Neural-network predictions.

GaP/AlAs on AlP0.8125Sb0.1875(001) / ML-HSE06+SOC / estimated band gap E_g of GaP: 1.8 eV
SiGe (Ge content 25%)/SiGe (Ge content 34.375%) heterojunction on MgTe(001) / ML-HSE06+SOC / estimated band gap E_g of Si₀.₇₅Ge₀.₂₅: 0.09 eV
InAs/MgS heterojunction on CdS₀.₅Se₀.₅(110) / ML-HSE06+SOC / estimated band gap E_g of InAs: 0.35 eV
GaAsSb (Sb content 12.5%)/In₀.₃₁₂₅Al₀.₆₈₇₅As₀.₄₃₇₅P₀.₅₆₂₅ heterojunction on GaAs(001) / ML-HSE06+SOC / estimated band gap E_g of GaAs₀.₈₇₅Sb₀.₁₂₅: 1.1 eV
ZnSeTe (Te content 6.25%)/Ge heterojunction on Ge(001) / ML-HSE06+SOC / estimated band gap E_g of ZnSe₀.₉₃₇₅Te₀.₀₆₂₅: 2.1 eV
SiGe (Ge content 21.875%)/In₀.₈₁₂₅Al₀.₁₈₇₅As₀.₇₅Sb₀.₂₅ heterojunction on In₀.₉₃₇₅Ga₀.₀₆₂₅As(001) / ML-HSE06+SOC / estimated band gap E_g of Si₀.₇₈₁₂₅Ge₀.₂₁₈₇₅: 0.20 eV
In₀.₅Al₀.₃₁₂₅Ga₀.₁₈₇₅As/ZnSe heterojunction on Si₀.₀₉₃₇₅Ge₀.₉₀₆₂₅(001) / ML-HSE06+SOC / estimated band gap E_g of In₀.₅Al₀.₃₁₂₅Ga₀.₁₈₇₅As: 1.2 eV
ZnCdSe (Zn content 31.25%)/ZnCdTe (Zn content 56.25%) heterojunction on Zn₀.₁₈₇₅Cd₀.₈₁₂₅Se(001) / ML-HSE06+SOC / estimated band gap E_g of Zn₀.₃₁₂₅Cd₀.₆₈₇₅Se: 1.6 eV